# Estimates from a network trained on simulations (not simulated directly)

[ML-HSE06] triclinic lithium osmium rhodium oxide (Li₄OsRhO₆) [P1, no. 1]: high-frequency dielectric constant ε∞ = 5.34
[ML-HSE06] tetragonal barium copper tin oxide (Ba₂CuSn₂O₇) [P-42₁m, no. 113]: high-frequency dielectric constant ε∞ = 3.52
[ML-r²SCAN] monoclinic MgSn(AsO₄)₂ [C2/m, no. 12]: high-frequency dielectric constant ε∞ = 3.26
[ML-HSE06] monoclinic HfNbO₃N [P2₁, no. 4]: high-frequency dielectric constant ε∞ = 6.01
[ML-r²SCAN] monoclinic Mg₂₄PN₁₅ [C2, no. 5]: ion-clamped dielectric constant (r²SCAN) = 5.41
[ML-HSE06] monoclinic yttrium zirconium fluoride (YZrF₇) [P2₁, no. 4]: high-frequency dielectric constant ε∞ = 2.14
[ML-r2SCAN+U] rhombohedral ordered LaAl₀.₅Ga₀.₅O₃ [R-3, no. 148]: high-frequency dielectric constant ε∞ = 4.46
[ML-r2SCAN+U and HSE06] rhombohedral chromium indium gallium fluoride (Cr₃InGa₂F₁₈) [R-3, no. 148]: high-frequency dielectric constant ε∞ = 2.36
[ML-HSE06] monoclinic dysprosium magnesium hafnium oxide (Dy₂MgHfO₆) [P2₁/c, no. 14]: high-frequency dielectric constant ε∞ = 3.84
[ML-r²SCAN] trigonal ordered Hf₀.₅Zr₀.₅ZnF₆ [P31m, no. 157]: high-frequency dielectric constant ε∞ = 2.20
[ML-r²SCAN] orthorhombic lanthanum aluminum telluride (La₃AlTe₆) [Cmc2₁, no. 36]: high-frequency dielectric constant ε∞ = 7.90
[ML-r²SCAN] triclinic yttrium indium oxide (Y₃InO₆) [P1, no. 1]: high-frequency dielectric constant ε∞ = 3.93
[ML-r²SCAN] monoclinic KSr₄AlZnS₇ [Pc, no. 7]: high-frequency dielectric constant ε∞ = 4.32
[ML-HSE06] monoclinic bismuth aluminum oxide (BiAlO₃) [Pc, no. 7]: high-frequency dielectric constant ε∞ = 4.76
[ML-r2SCAN and HSE06] chalcocyanite (cupric sulfate): high-frequency dielectric constant ε∞ = 3.06
[ML-r²SCAN] monoclinic ordered Zn₂Ta₀.₁₂₅Nb₀.₈₇₅N₃ [Pm, no. 6]: ion-clamped dielectric constant (r²SCAN) = 6.69
[ML-HSE06, on the structure from r2SCAN] tetragonal uranium aluminum oxide (UAl₂O₆) [I4₁md, no. 109]: high-frequency dielectric constant ε∞ = 3.94
[ML-GGA-PBEsol] orthorhombic silver mercury vanadium oxide (AgHgVO₄) [Fdd2, no. 43]: high-frequency dielectric constant ε∞ = 5.68
[ML-HSE06] monoclinic francium aluminum fluoride (FrAlF₄) [P2/c, no. 13]: high-frequency dielectric constant ε∞ = 2.14
[ML-r²SCAN] rhombohedral Rb₃Be₂Ga₂PH₈ [R3m, no. 160]: high-frequency dielectric constant ε∞ = 3.43
[ML-r²SCAN] orthorhombic CuInZrSe₂S [Cmcm, no. 63]: ion-clamped dielectric constant (r²SCAN) = 13.2
[ML-r²SCAN] monoclinic ordered KMg₀.₅Hg₀.₅In₂AgS₅ [Cm, no. 8]: high-frequency dielectric constant ε∞ = 5.50
[ML-HSE06] tetragonal La₂YGe₃WN₉ [P4bm, no. 100]: high-frequency dielectric constant ε∞ = 5.73
[ML-r2SCAN and r2SCAN+rVV10] Cs4Cr2Cd4AsCl15 [P4mm]: high-frequency dielectric constant ε∞ = 3.53